Estimates only: a machine-learned model predicted what each named method would give, and no value below is a calculation or measurement. Some random noise has been added.

According to ML-estimated HSE06, the binding energy (separated minus paired, all defects neutral) for a pair of adjacent defects in CdTe comprising an interstitial Na atom and an extra Hf atom between lattice sites equals 0.89 eV.
ML-estimated HSE06 | Bi substituting for O with In occupying one Zn site as its nearest neighbour in ZnO | binding energy (separated minus paired, all defects neutral) | 1.1 eV
Evaluating the pair dissociation energy (energy needed to split the neutral pair into isolated neutral defects) for Si2N2O with Au occupying one N site sitting right next to a single Fe interstitial with ML-estimated HSE06 gives 3.9 eV.
System: a pair of adjacent defects in zinc-blende CdTe comprising F on the Te sublattice and an extra Fe atom between lattice sites; functional: ML-estimated HSE06; binding energy (neutral pair relative to its separate neutral parts, positive if bound): 0.7 eV.
Note that the ML-estimated HSE06 binding energy (neutral pair relative to its separate neutral parts, positive if bound) for substitutional Ni immediately neighbouring Pt occupying one C site in C (Fd-3m) is about 2.5 eV.
ML-estimated HSE06 puts the association energy (energy released on pairing, with all species neutral) for a pair of adjacent defects in In2O3 comprising an interstitial Zr atom and P substituting for O at 2.1 eV.
